These calculated values have been blurred a little, so none is exact

GeO2 in P42/mnm, N migration by the interstitial mechanism, rutile, charge -1
functional: approximate r2SCAN
activation energy for migration (in all three dimensions): 2.01 eV

La2O3, F_O + V_O complex carrying total charge +1, hexagonal
functional: approximate r2SCAN
remark: At the highest saddle the closed shell isn't the lowest electronic state; In r2SCAN a state with 2 unpaired electrons is lower at the lowest form or the saddle, and no path was calculated in it
long-range migration barrier (within the (0 0 1) plane): 1.74 eV

AlAs in F-43m, migration of interstitial Ta, zinc-blende, charge 0, unpaired electrons: 1
functional: approximate r2SCAN
remark: The search reached its limit of time before it had tried every likely hop, so a lower path is likelier than usual; If the spin changes on the way, to 3 unpaired electrons, the barrier in r2SCAN could be as low as 2.01 eV
diffusion barrier (in all three dimensions): 2.07 eV

zinc-blende CdTe, -2 state of Cu(Cd) diffusing via V(Cd), unpaired electrons: 1
functional: approximate r2SCAN
hopping barrier for long-range diffusion (in all three dimensions): 1.2 eV

Sc2O3 in Ia-3, interstitial N diffusion, bixbyite, charge -3
functional: approximate r2SCAN
remark: In r2SCAN a form with the displaced host atom further from the guest, or the host further rearranged, lies up to 0.3 eV below the lowest compact form
energy barrier for diffusion (excluding formation) (in all three dimensions): 2.54 eV